ML estimates for known or invented materials (not simulated directly).

When SrAuSbSe3 (P2_1/m, #11) is calculated with ML-DFT-HSE06, the estimated electronic band gap is 0.75 eV.

When YCo2Ge2 (I4/mmm) is calculated with ML-DFT-r2SCAN (remark: without LO-TO splitting), the maximum zone-center phonon frequency (no LO-TO splitting) is 292 cm^-1.

We ran ML-r²SCAN+rVV10 on C8F10Ag2In6Te4S (C2/c, #15) and found that its mh* is 1.06 mₑ.

We ran ML-DFT-HSE06 on LuIn17Al6O36 (P1) and found that its estimated electronic band gap is 3.37 eV.

When Sb(0001) on NbO2(100) is calculated with ML-r²SCAN+rVV10 (remark: this method failed a lab check), the work per unit area to separate the interface into two free surfaces is 0.42 J/m2.

We ran ML-DFT-r2SCAN on amorphous SiO2/HfO2 with an oxide layer of 50% Lu and 50% W (remark: a learned potential made the glass; this method failed a lab check; the HfO2 is largely crystalline) and found that its Vt shift is -0.099 V.

We ran ML-DFT-r2SCAN on Cd2SeTe(001) covered by ErPt3 and found that its interfacial energy γ is 0.49 J/m2.

We ran ML-DFT-r2SCAN on F-terminated diamond(111) covered by ZrIr2 and found that its interfacial energy γ is -3.29 J/m2.

We ran ML-DFT-r2SCAN on Nb solute in Pt at 900 K and found that its free energy change per solute atom on segregation from the bulk to grain boundaries is -0.04 eV.

We ran ML-DFT-r2SCAN on a-W80Hf20 (remark: a learned potential made the glass) and found that its per-atom formation energy is 0.34 eV atom⁻¹.

We ran ML-r²SCAN+rVV10 on the (100) surface of SrPdBi2 (P4/nmm) and found that its surface energy per unit area is 0.72 J/m2.

We ran ML-DFT-HSE06 on Tl2Ag2UTe4 (P2_1/m, #11) and found that its estimated electronic band gap is 1.17 eV.